These calculated values have been blurred a little, so none is exact

{"compound": "4H-SiC", "space_group": "P63mc", "system": "C on Si's site next to S on C's site", "method": "approximate HSE", "remark": "C_Si–S_C can rearrange into a lower defect", "transition level above valence band (+1/0) [eV]": 2.13}
{"compound": "diamond-cubic Ge", "space_group": "Fd-3m", "system": "Sb on Ge's site next to Sb on Ge's site", "method": "approximate HSE", "binding energy (positive if they attract) (Sb_Ge(+1) + Sb_Ge(+1) → Sb_Ge–Sb_Ge(+2)) [eV]": -0.25}
{"compound": "alpha-quartz SiO2", "space_group": "P3221", "system": "S on O's site next to interstitial H", "method": "approximate HSE", "remark": "the host may rearrange around S_O–H_i(+2); S_O(+2) may not be converged; the host may rearrange around S_O(+2)", "binding energy (positive if they attract) (Fermi level at the valence band's top) [eV]": -1.26}
{"compound": "Au", "space_group": "Fm-3m", "system": "F migration by the interstitial mechanism, fcc", "method": "approximate r²SCAN", "migration barrier (in all three dimensions) [eV]": 0.01}
{"compound": "ordered ferroelectric HfZrO4", "system": "diffusion of interstitial B, q = +3", "method": "approximate r²SCAN", "migration barrier (along [1 0 0]) [eV]": 1.11}
{"compound": "bixbyite Y2O3", "system": "diffusion of interstitial K, q = +1", "method": "approximate HSE", "migration barrier (in all three dimensions) [eV]": 1.99}
{"compound": "monoclinic HfO2", "space_group": "P21/c", "system": "Ba on Hf's site next to S on O's site", "method": "approximate HSE", "remark": "Ba_Hf–S_O(+4) may not be converged; the host may rearrange around Ba_Hf(0)", "binding energy (positive if they attract) (Ba_Hf(0) + S_O(+4) → Ba_Hf–S_O(+4)) [eV]": 3.91}
{"compound": "AlN", "system": "diffusion of interstitial Co, q = +1, unpaired electrons: 2", "method": "approximate HSE", "migration barrier (within the (0 0 1) plane) [eV]": 1.24}
{"compound": "wurtzite GaN", "space_group": "P63mc", "system": "As on N's site", "method": "approximate HSE", "transition level above valence band (+1/0) [eV]": 0.07}
{"compound": "CaF2", "space_group": "Fm-3m", "system": "vacancy–Na complex (V_F–Na_Ca)", "method": "approximate HSE", "transition level above valence band (-1/-2) [eV]": 9.26}
{"compound": "rutile GeO2", "system": "diffusion of interstitial Fe, q = +3, unpaired electrons: 1", "method": "approximate r²SCAN", "remark": "By the program's test, r2SCAN's top is a crossing of two electronic states, and not a smooth saddle; If the spin changes on the way, to 3 unpaired electrons, the barrier in r2SCAN in the smaller cell could be as low as 1.03 eV; If the spin changes on the way, to 5 unpaired electrons, the barrier in r2SCAN could be as low as 0.42 eV; In HSE06 the form with 5 unpaired electrons is 0.19 eV lower, and its own barrier is 0.32 eV", "migration barrier (along [0 0 1]) [eV]": 1.46}
{"compound": "A-type La2O3", "system": "vacancy–Si complex (V_O–Si_La)", "method": "approximate HSE", "transition level above valence band (+1/-1) [eV]": 4.62}